Estimates, from a fitted model

# ML-estimated dielectric constant; ML-estimated enthalpy of formation from the elements [eV per atom]
SrHf0.26Ti0.74O3 = 160 -3.52
Mg0.06V2Ni2.94O8 = 8 -1.92
Ce2Ti2SiO9 = 24 -3.54
Ba1.92Ho0.04Ce0.04Mg0.95Ca0.05Si2O7 = 9 -3.37
BaTi(AlO3)2 = 21 -3.39
Hf3SnO7.96S0.04 = 18 -3.38
K4Na2WO6 = 8 -2.04
SrDy2PdO5 = 20 -3.04
SrPr3Ga5Te13 = 18 -1.00
AlAs0.84Sb0.16 = 11 -0.53
NaBr0.98Cl0.02 = 6.2 -1.88
Tl3ZnI4NO3 (space group Pnma) = 11 -0.67
In1.83Sn0.17O3 = 14 -1.89
Ba2InNbLa0.0288Zr0.0072O6.054 = 30 -2.95
CaZrNb2O8 = 26 -3.27
Na6MnSi2O8 = 7.6 -2.47
YbGaTe2S = 15 -1.13
Ca2BaSi2O7 = 11 -3.41
Na3VO4 = 6.9 -2.31
Bi0.85Y0.15VO4 = 33 -2.12
Ti3Sn3SeO14 = 39 -2.31
Na0.3Ag0.7NO2 = 6.9 -0.38
Ca0.12Sr2.88NiO4 (space group Fm-3m) = 14 -2.59
Ba2DyNbCe0.0135Nd0.0045O6.04 = 41 -3.42
AgGa0.8Bi0.2S2 = 12 -0.54
PbTi0.2Hf0.8O3 = 110 -2.69
NaLaRe4H8O20 = 7.0 -1.64
CaCrO(AsO4) = 10 -2.38
Na4MgMn2Si5O17 = 7.6 -2.71
Nd2O9SiTi2 = 24 -3.50
Be0.35Mg0.65O = 9 -3.11
KSrAlO3 = 10 -3.02